# Learned estimates of DFT results for known or invented materials

* Fm-3m MnO(100)/I-42m Ag$_2$ZnSnS$_4$(110) junction: ML-r2SCAN+rVV10 with HSE06 band edges valence offset (film less substrate) 0.04 eV
* cubic Cu in Fm-3m, dilute-limit Ta incorporation: ML-r2SCAN meta-GGA heat of solution from its element 1.39 eV
* hexagonal Ta in P6$_3$/mmc, dilute-limit Sn incorporation: ML-r2SCAN meta-GGA heat of solution from its element -0.50 eV
* rhombohedral V$_3$Pu$_2$Sr$_2$Cl$_{20}$ in R-3: ML-r2SCAN+U hole mass 12.8 m_e
* tetragonal SnZnW$_4$Ta$_2$ in P4/mmm, (102) surface: ML-r2SCAN meta-GGA surface energy 2.52 J/m²
* monoclinic VLiK$_2$O$_4$ in P2$_1$/c: ML-DFT (PBEsol) predicted band gap 3.98 eV
* rhombohedral InNb$_6$Ta in R-3m: ML-r2SCAN meta-GGA plasma frequency 4.12 eV
* triclinic Fe$_2$InTi$_2$Na$_5$O$_{10}$ in P1: ML-HSE06 hybrid DFT predicted band gap 2.19 eV
* cubic Ge$_6$RuSi$_2$O$_8$ in Fm-3m: ML-HSE06 hybrid DFT predicted band gap 2.43 eV
* trigonal Hg$_3$Ni$_2$Er in P-3m1, (0001) surface: ML-DFT-LDA surface energy 0.83 J/m²
* tetragonal InPd$_2$Hf$_2$Sb in I-42d: ML-r2SCAN meta-GGA electron effective mass 0.58 electron masses
* monoclinic PbPt$_2$Li$_2$O$_7$ in Pm: ML-r2SCAN meta-GGA shear modulus 46.9 GPa